Properties predicted by machine learning for known or invented materials (not calculations):

According to ML-r2SCAN, BaPd₅Al₂ (Immm) has an ε2^inter(2 eV) of 20.2.

According to ML-r2SCAN, Zn2Pd9Al (P4/mmm) has an ε2^inter(2 eV) of 22.5.

According to ML-r2SCAN, La2MgRh4Sn3 (P-4m2) has an ε2^inter(2 eV) of 17.4.

At the ML-r2SCAN level, Pt₈S₂P (C2/m) shows an ε2^inter(2 eV) of 23.1.

According to ML-r2SCAN, Ca₂Pd₅SnSi₂ (P4/mbm) has an ε2^inter(2 eV) of 11.1.

According to ML-r²SCAN+rVV10, CrTiS₄ (P2/m) has an ε2^inter(2 eV) of 6.63.

At the ML-r2SCAN level, CsSrCu4Bi4 (P21/m) shows an ε2^inter(2 eV) of 12.8.

According to ML-r2SCAN, Ba2SrSn6 (P6/mmm) has an ε2^inter(2 eV) of 14.9.

At the ML-r2SCAN level, Nb₆Ni₂Sb₁₅Ru₉Au₁₆ (P3m1) shows an ε2^inter(2 eV) of 23.3.

At the ML-r2SCAN level, LaMgSc₂Mn₃Rh₂ (P4mm) shows an ε2^inter(2 eV) of 17.9.

According to ML-r2SCAN, LiSrAg₂ (P6₃/mmc) has an ε2^inter(2 eV) of 6.9.

According to ML-r2SCAN, GaFeNi4Bi6 (I4/m) has an ε2^inter(2 eV) of 24.7.

At the ML-r2SCAN level, Mo₂Rh₉Sn (P4/mmm) shows an ε2^inter(2 eV) of 49.9.

According to ML-r2SCAN, BaLa₈Ir₅ (C2/m) has an ε2^inter(2 eV) of 11.9.

At the ML-r2SCAN level, Ti₃Te (Immm) shows an ε2^inter(2 eV) of 23.3.

According to ML-r2SCAN, Cu8InS8 (Fm-3m) has an ε2^inter(2 eV) of 2.50.

According to ML-r2SCAN, Ba₂Zn₅Ga (Cmcm) has an ε2^inter(2 eV) of 14.5.

At the ML-r2SCAN level, Pd₈Sc (I4/mmm) shows an ε2^inter(2 eV) of 17.9.

According to ML-r2SCAN, Cs₂AgCd (R3m) has an ε2^inter(2 eV) of 4.17.

According to ML-r2SCAN, Y₂ZrAuN (P4/mmm) has an ε2^inter(2 eV) of 15.3.

At the ML-r2SCAN level, NiPt3Ti4 (P4/mmm) shows an ε2^inter(2 eV) of 20.1.

At the ML-r2SCAN level, LaIr₂Ba₃ (Cmcm) shows an ε2^inter(2 eV) of 13.6.

At the ML-r2SCAN level, Y4LaSe5 (I4/mmm) shows an ε2^inter(2 eV) of 2.27.

At the ML-r2SCAN level, Zn8Sn (P-3m1) shows an ε2^inter(2 eV) of 14.5.